Estimates, from a fitted model

# ML-estimated volume per atom [Å³ per atom]; ML-estimated Debye temperature [K]; ML-estimated Young's modulus [GPa]; ML-estimated modulus of compression [GPa]
SrTiB4: 11.28 796 330 155
ErRb2AlGe4O12: 15.16 400 100 79
Ba2Mg17: 27.0 327 48 31.2
AlNi21B20: 8.34 614 280 236
SrSn2PdO6 (Cmmm): 12.72 427 180 156
HMn2Mo3O12: 13.62 334 65 53
BaAgBiS3: 25.7 207 55 40.7
InNd2As3: 24.8 262 100 75
ZnSe(H2Tl)2: 17.35 151 25 20.3
LaTeI: 37.4 158 41 31.5
LaGeP5O16: 13.37 460 90 59
Rb3ErGe2O7: 17.54 310 77 62
YH6Te2NO9: 11.50 286 41 29.5
La5Rh4: 25.1 168 53 62
Hf2FeH2N4: 10.18 424 210 148
FeEu3O8 (Pca21): 13.08 354 130 129
Cs3Er2Cl9: 31.9 168 25 18.4
KCl0.2I0.8: 41.3 141 16 13.3
H12In2N6Se3Cl6: 15.30 202 18 14.4
TaP4Rh6: 13.49 328 210 222
EuPt2Pb4: 25.1 150 65 72
YbMn3Pb7: 24.8 142 50 45.0
LuAuSb: 23.2 205 100 84
RbNiI3: 35.3 121 19 15.7